Surrogate-model predictions

crystal & case & method & remark & ε(+3/+2) above the valence band maximum [eV] \\
\hline
β-Ga2O3 & Si_Ga substitutional defect paired with the Ni_i defect at nearest-neighbour distance & estimated HSE06 & shallow levels aren't counted & 2.18 \\